# A fitted model's guesses for real and hypothetical materials

Al3WZr2 in P6_3/mmc | ML-DFT (r2SCAN) | minimum unscreened plasma energy over polarizations 2.65 eV
Pb2Sn3Co2In3Ti6 in Amm2 | ML-DFT (r2SCAN) | minimum unscreened plasma energy over polarizations 1.22 eV
ZnIr3Cu4 in P1 | ML-DFT (r2SCAN) | minimum unscreened plasma energy over polarizations 2.78 eV
Ni15RhZn4 in P4/mmm | ML-DFT (r2SCAN) | minimum unscreened plasma energy over polarizations 3.81 eV
AuIn3O in I4/mcm | ML-DFT (r2SCAN) | minimum unscreened plasma energy over polarizations 3.89 eV
Ni4ZnY in Cmmm | ML-DFT (r2SCAN) | minimum unscreened plasma energy over polarizations 3.95 eV
IrSn4In3Mg2 in C2/c | ML-DFT (r2SCAN) | minimum unscreened plasma energy over polarizations 3.63 eV
Ti2CoCr in P4/mmm | ML-DFT (r2SCAN) | minimum unscreened plasma energy over polarizations 4.12 eV
ErHg2 in P6/mmm | ML-DFT (r2SCAN) | minimum unscreened plasma energy over polarizations 5.00 eV
Nb2Sc2ZrYN6 in P6_3/m | ML-DFT (r2SCAN) | minimum unscreened plasma energy over polarizations 1.72 eV
TeGeS in I4/mmm | ML-DFT (r2SCAN) | minimum unscreened plasma energy over polarizations 1.35 eV
NbPtSc in P4_2/mmc | ML-DFT (r2SCAN) | minimum unscreened plasma energy over polarizations 2.99 eV
YAl7 in Immm | ML-DFT (r2SCAN) | minimum unscreened plasma energy over polarizations 5.80 eV
Y8Zn8IrPd3Pt4 in Pmc21 | ML-DFT (r2SCAN) | minimum unscreened plasma energy over polarizations 2.46 eV
HfZr3W2Re6 in P3m1 | ML-DFT (r2SCAN) | minimum unscreened plasma energy over polarizations 2.99 eV
Zn4Cu2Hf in I4/mmm | ML-DFT (r2SCAN) | minimum unscreened plasma energy over polarizations 4.63 eV
ZnMn7ScZr8 in Pbca | ML-DFT (r2SCAN) | minimum unscreened plasma energy over polarizations 1.51 eV
SnRhHf4 in P4/mcc | ML-DFT (r2SCAN) | minimum unscreened plasma energy over polarizations 2.24 eV
SmAsS in P4/nmm | ML-DFT (r2SCAN) | minimum unscreened plasma energy over polarizations 0.42 eV
NiGeSe4 in C2/m | ML-r²SCAN+rVV10 | minimum unscreened plasma energy over polarizations 1.31 eV
AlAu3Pt4 in I4/mmm | ML-DFT (r2SCAN) | minimum unscreened plasma energy over polarizations 4.29 eV
Al2IrMg2 in P4/mbm | ML-DFT (r2SCAN) | minimum unscreened plasma energy over polarizations 4.17 eV
Tb8Y10Mg2ZnSe18 in Cmm2 | ML-r²SCAN+rVV10 | minimum unscreened plasma energy over polarizations 2.76 eV
Al16In3Pd7Au2 in P4/mmm | ML-DFT (r2SCAN) | minimum unscreened plasma energy over polarizations 4.37 eV